Surrogate-model predictions

Ta(110) in contact with BN(0001) (layered boron nitride type) by ML-estimated r²SCAN+rVV10 (remark: this method failed its lab check) => work of separation W_sep 0.4 J/m2
ZrB2(0001)/monoclinic MoO2(100) by ML-estimated r²SCAN+rVV10 => work of separation W_sep 3.5 J/m2
Fd-3m ZrW2(100) on P-6m2 TaN(10-10) by ML-estimated r²SCAN+rVV10 => work of separation W_sep 3.3 J/m2
Im-3m Cs(110) on Fm-3m CdF2(110) by ML-estimated r²SCAN+rVV10 (remark: this method failed a lab check: work of separation) => work of separation W_sep 1.2 J/m2
Pb(100)/GaAsO4(01-12) by ML-estimated r²SCAN+rVV10 (remark: this method failed a lab check: work of separation) => work of separation W_sep 0.7 J/m2
P63/mmc Nb4AlC3(0001) on P63/mcm Y5Ge3(0001) by ML-estimated r²SCAN+rVV10 => work of separation W_sep 3.2 J/m2
LaCuO3(11-20)/Pd4Se(100) by ML-estimated r²SCAN+rVV10 => work of separation W_sep 2 J/m2
Cu3Al(001)/HgIn(01-12) by ML-estimated r²SCAN+rVV10 => work of separation W_sep 1.8 J/m2
YIr2(100)/Pb(100) by ML-estimated r²SCAN+rVV10 => work of separation W_sep 2.2 J/m2
FePt(001)/BaMoO3(100) by ML-estimated r²SCAN+rVV10 => work of separation W_sep 2.9 J/m2
Bi2Al4O9(100)/Cu3NbSe4(110) by ML-estimated r²SCAN+rVV10 => work of separation W_sep 1.3 J/m2
MoC(10-11)/AgAuF4(110) by ML-estimated r²SCAN+rVV10 (remark: this method failed a lab check: work of separation) => work of separation W_sep 3 J/m2
TaN(11-20) (P-6m2)/YOF(01-12) by ML-estimated r²SCAN+rVV10 (remark: this method failed a lab check: work of separation) => work of separation W_sep 1.4 J/m2
SrCN2(01-12)/AgAlO2(10-10) by ML-estimated r²SCAN+rVV10 => work of separation W_sep 0.8 J/m2
MnIr(101)/SrGeTeO6(11-20) by ML-estimated r²SCAN+rVV10 (remark: this method failed a lab check: work of separation) => work of separation W_sep 2.5 J/m2
Cr2AlC(0001)/Cs2PbCl6(110) by ML-estimated r²SCAN+rVV10 (remark: this method failed a lab check: work of separation) => work of separation W_sep 1.9 J/m2
Pm-3m CoAl(110) on Fm-3m Pd(110) by ML-estimated r²SCAN+rVV10 => work of separation W_sep 4.3 J/m2
P63/mmc Os(10-10) on P-3m1 Zr5Te6(10-11) by ML-estimated r²SCAN+rVV10 => work of separation W_sep 2.4 J/m2
P63/mmc Ti2InN(0001) on Pnma PdGe(011) by ML-estimated r²SCAN+rVV10 => work of separation W_sep 3.5 J/m2
Pm-3m Ni3Ge(100) on P-3m1 HfTe2(0001) by ML-estimated r²SCAN+rVV10 => work of separation W_sep 1.7 J/m2
monoclinic MoO2(100)/NiS(11-20) by ML-estimated r²SCAN+rVV10 => work of separation W_sep 0.8 J/m2
Pm-3m YZn(100) on P4/nmm CaHBr(001) by ML-estimated r²SCAN+rVV10 (remark: this method failed a lab check: work of separation) => work of separation W_sep 0.3 J/m2
MoSi2(110)/Cu3Al(100) by ML-estimated r²SCAN+rVV10 => work of separation W_sep 3.5 J/m2
Pa-3 PdAs2(100) on I4/mmm In(101) by ML-estimated r²SCAN+rVV10 => work of separation W_sep 1.4 J/m2